Estimated by a model fitted to DFT

wurtzite GaN, Ti–C defect pair (Ti_Ga–C_N) by estimated HSE (remark: shallow levels aren't counted) -> ε(1+/0) − E_v 0.11 eV
C (space group Fd-3m), F on C's site next to Sc on C's site by ML-predicted HSE (remark: shallow levels aren't counted) -> ε(1-/2-) − E_v 4.41 eV
alpha-Al2O3 (space group R-3c), Y on Al's site next to interstitial C by estimated HSE (remark: shallow levels aren't counted) -> ε(4+/2+) − E_v 2.11 eV